Formula & Symmetry & System & Theory & Remark & Result \\
\hline
(0001) hexagonal intermetallic Ta2Be3Pd surface & P63/mmc & - & ML-RPBE & - & adsorption energy of atomic carbon at the GGA-RPBE level 1.25 eV \\
amorphous Mg58Zr42 oxide & - & - & ML-DFT (r2SCAN) & a learned potential made the glass & low-frequency dielectric constant 16.9 \\
VN on top of AlN (10-10) & - & - & ML-DFT (r2SCAN) & - & specific interface energy γi 1.88 J m⁻² \\
Co2HfSi & Fm-3m & - & ML-DFT (r2SCAN) & - & electrical resistivity at 300 K 32.5 uOhm cm \\
BaGeTiO5 & P21/m & - & ML-hybrid DFT (HSE06) & - & estimated energy band gap 4.62 eV \\
TaC (100)/ZnCN2 (110) stack & - & - & ML-r2SCAN+rVV10 with HSE06 band edges & this method failed a lab check & n-type SBH 2.23 eV \\
Mn5Tl8Si5O24 & P213 & - & ML-r2SCAN, with HSE06's ε∞ & - & total (electronic + ionic) dielectric constant 16.5 \\
a-Al0.47Ta0.34Si0.19O1.94 & - & - & an ML model of a learned potential & - & mass density 4.47 g/cm^3 \\
LaGaxSc1−xO3 (x = 0.75)/KTaxNb1−xO3 (x = 0.5) heterojunction (substrate: NdGaO3(001)) & - & - & an ML model of a dielectric-dependent hybrid+SOC & this method failed a lab check & valence band offset Ev(LaGa0.75Sc0.25O3) − Ev(KTa0.5Nb0.5O3) 0.07 eV \\
(10-14) hexagonal intermetallic Ta2Sn surface & P63/mmc & - & ML-DFT (r2SCAN) & - & electron work function 4.27 eV \\
CaPtF6 (01-12)/Sr3V2O8 (01-12) interface, lattice match 2 & - & - & ML-r2SCAN+rVV10 with HSE06 band edges & - & valence band offset Ev(CaPtF6) − Ev(Sr3V2O8) -1.07 eV \\
KF (100)/LaCuOS (102) interface & - & - & ML-r2SCAN+rVV10 with HSE06 band edges & - & valence band offset Ev(KF) − Ev(LaCuOS) -5.03 eV \\
(010) monoclinic intermetallic Mg3Al2V surface & P21/m & - & ML-DFT (r2SCAN) & - & surface energy 0.94 J m⁻² \\
orthorhombic niobium molybdenum oxide (Nb2Mo2O11) & P21212 & - & ML-r2SCAN+U & - & αV/3 at 300 K 5.5 ×10⁻⁶ K⁻¹ \\
rhombohedral gadolinium aluminum antimonide (GdAl5Sb) & R-3 & (11-20) surface & ML-DFT (r2SCAN) & - & surface energy 0.81 J m⁻² \\
orthorhombic sodium lithium gold hydride (Na2LiAuH4) & Cmcm & - & ML-DFT (r2SCAN) & - & effective mass (holes) 0.85 mₑ \\